Estimates from a network trained on simulations for possibly hypothetical materials:

At the ML-r2SCAN level, Sr2SnP3 (Cmcm) shows a plasma frequency of 2.93 eV.
According to ML-r²SCAN+rVV10 with HSE06 band edges, orthorhombic CaB2O4(001) on a cubic PbS(100) substrate has a valence offset (film less substrate) of -3.19 eV.
According to ML-r2SCAN, BaNd2Ir2H12Te (P1) (remark: 4f levels left out) has a predicted band gap of 2.04 eV.
According to an ML model of the study of adsorption in HSE06+D4 (starting from r²SCAN+rVV10's structures), Ca2SnO4(0 0 1) (P4_2/ncm) has an adsorption energy of CO by HSE06+D4 of -0.65 eV.
According to ML-r²SCAN with HSE06 band edges, an O monovacancy in Sr2Ge3O8 (P-3) (at the defect's most favorable μ limit) (remark: further charges may be stable) has a formation energy with Fermi level in mid gap of 0.76 eV.
According to ML-r2SCAN, Zn6GdSnO12 (R-3) has a shear modulus of 42.9 GPa.
At the ML-r²SCAN+rVV10 with HSE06 band edges level, Zn vacancy in CdZnSb4 (P212121) (in the growth that favours it most) (remark: further charges may be stable) shows a formation energy with Fermi level in mid gap of 0.84 eV.
According to ML-r2SCAN, CaMg2Au4 (I4/mmm) has a plasma frequency of 5.43 eV.
According to ML-r2SCAN, MnO2(1 1 0) (P4_2/mnm) has an ionization energy of 7.46 eV.
At the ML-r²SCAN+rVV10 with HSE06 band edges level, I4/mmm La2BiO2(103) on I4/mmm K2HgO2(001) (remark: this method failed a lab check) shows an electron barrier of 0.68 eV.
At the ML-r²SCAN+rVV10 with HSE06 band edges level, N incorporated on the Te sublattice in Nb2SiTe4 (P2_1/c) (remark: further charges may be stable) shows a transition level above valence band (0/-1) of 0.14 eV.
According to ML-r2SCAN, Pd2HgPb(2 1 1) (Fm-3m) has a surface energy of 0.77 J/m2.